About these data: all values are estimated by a machine-learned model of the named method and are neither calculated nor measured. Some random noise has been added.

The segregation energy (dopant energy at the best interface site minus that inside the semiconductor) that ML-predicted DFT-r2SCAN assigns to interstitial platinum placed at the NiGe-on-Si(001) interface (remark: an idealized interface) is -2.40 eV.
With the ML-predicted DFT-r2SCAN functional, the segregation energy per atom (most stable interface position minus a position inside the semiconductor) for an interface between Mo (bcc) and Ge(110) containing indium at a site normally held by Ge (remark: an idealized interface) works out to -1.14 eV.
System: the tungsten interstitial where VGe2 (CrSi2 type) meets Si(001) (remark: an idealized interface); functional: ML-predicted DFT-r2SCAN; segregation energy (dopant energy at the best interface site minus that inside the semiconductor): -2.88 eV.
Note that the ML-predicted DFT-r2SCAN dopant segregation energy (positive if the dopant prefers the semiconductor interior to every interface site) for interstitial copper at the interface of Ti on Si(110) (remark: an idealized interface) is -1.0 eV.
For interstitial chromium at an interface site in the NiSi2 (fluorite type)/SiGe(110) stack (remark: an idealized interface), we find the ML-predicted DFT-r2SCAN best-site segregation energy (interface minus semiconductor interior) to be about -2.66 eV.
What does ML-predicted DFT-r2SCAN give for the dopant segregation energy (best interface site relative to the semiconductor interior, negative if the interface is preferred) of interstitial hafnium at the interface that Si(001) forms with CaGe (remark: an idealized interface)? about -1.2 eV.
The ML-predicted DFT-r2SCAN result for the bulk-to-interface transfer energy (dopant energy at the best interface site minus that in the semiconductor) of zinc at an interstitial site at the plane of contact between VGe2 and Si(001) (remark: an idealized interface) is -2.8 eV.
We report the ML-predicted DFT-r2SCAN interface segregation energy (lowest-energy interface site minus semiconductor bulk site) for chlorine at an interstitial site at the junction of Ir and Si(111) (remark: an idealized interface) as about -2.7 eV.
The energy of segregation (dopant at the optimal interface site minus dopant in the semiconductor) that ML-predicted DFT-r2SCAN assigns to an interface between V3Ge and Si(110) containing one selenium atom in place of a host Si atom (remark: an idealized interface) is about -2.10 eV.
Entry for gold at an interstitial site at the junction of Nb5Si3 and Ge(111) (remark: an idealized interface): ML-predicted DFT-r2SCAN dopant segregation energy = -2.43 eV.
For a system consisting of an interstitial vanadium atom located at the SiGe(110)/TiSi (FeB type) boundary (remark: an idealized interface), the ML-predicted DFT-r2SCAN bulk-to-interface segregation energy is about -2.1 eV.
For one titanium atom in an interstitial position at the interface between Y and Ge(111) (remark: an idealized interface), the ML-predicted DFT-r2SCAN segregation energy (dopant energy at the best interface site minus that inside the semiconductor) is about -3.0 eV.
For boron on a host lattice site at the interface of RuZn3 on Si(001) (remark: an idealized interface), we find the ML-predicted DFT-r2SCAN segregation energy (energy change on moving the dopant from inside the semiconductor to its most stable interface site) to be -0.43 eV.
The ML-predicted DFT-r2SCAN bulk-to-interface transfer energy (dopant energy at the best interface site minus that in the semiconductor) for interstitial silver at the junction of ZrSi2 and Ge(111) (remark: an idealized interface) is -2.3 eV.
Our ML-predicted DFT-r2SCAN estimate of the dopant segregation energy for the Nb_i defect at the boundary between Si(110) and a film of TiAl2 (remark: an idealized interface) is about -1.6 eV.
ML-predicted DFT-r2SCAN | the Cr3Si (A15)/Si(110) interface with hafnium at an interstitial site (remark: an idealized interface) | bulk-to-interface segregation energy | -2.7 eV
